Output of a DFT surrogate for materials that may not exist.

| Formula | Symmetry | System | Functional | Remark | Result |
|---|---|---|---|---|---|
| tetragonal Ga₄SbAsP₂ | P4̄m2 | As and Ga on each other's sites, charge: 0 | ML-r2SCAN+rVV10 | - | energy required to interchange two atoms on nearby lattice sites 2.75 eV |
| orthorhombic Mg₃MoN₄ | Pmn2₁ | Y incorporated on the Mg sublattice (Y_Mg) | ML-r2SCAN with HSE06 band edges | further charges may be stable | (-1/0) acceptor level above the valence band 3.89 eV |
| Ba2Cu3VS6 | C2/c | - | ML-r2SCAN+rVV10 | - | bulk modulus K 45.4 GPa |
| AgCuHgSiSe4 | I-4 | Mg on Cu's site, in the growth that favours it most | ML-r2SCAN with HSE06 band edges | further charges may be stable | midgap formation energy 0.17 eV |
| tetragonal Zr₂CN | P4/mmm | - | ML-DFT-r2SCAN | - | r2SCAN plasma frequency 6.27 eV |
| (Pm,Th)O_x-inserted amorphous SiO₂/HfO₂ (inserted cations: 75% Pm, 25% Th) | - | - | ML-DFT-r2SCAN | a learned potential made the glass; this method failed a lab check; the HfO2 is largely crystalline | ΔV_th -0.496 V |
| monoclinic Ca₂TaH₂C₆NO₃ | P2₁/c | - | ML-r2SCAN+rVV10 | - | effective hole mass 2.24 mₑ |
| tetragonal hafnium trialuminide | I4/mmm | - | ML-DFT-r2SCAN | - | predicted VBM–CBM gap 0.00 eV |
| amorphous ZnO–B₂O₃–Ga₂O₃–MgO (59.9 mol% ZnO, 24.5 mol% B₂O₃, 11.6 mol% Ga₂O₃, 4.1 mol% MgO) | - | - | ML-r2SCAN+rVV10 | a learned potential made the glass | mass density ρ_m 4.21 g/cm3 |
| BaPtZn | P-1 | - | ML-DFT-r2SCAN | - | plasma frequency 3.00 eV |
| hexagonal NbHTe₂ | P6̄2m | - | ML-DFT-r2SCAN | - | clamped-ion permittivity ε_∞ computed with the r2SCAN functional 12.8 |
| triclinic TlMg₇ScSi₇F₄₈(110) | P1 | from the bulk band edges | ML-DFT-r2SCAN | - | ionisation energy 10.97 eV |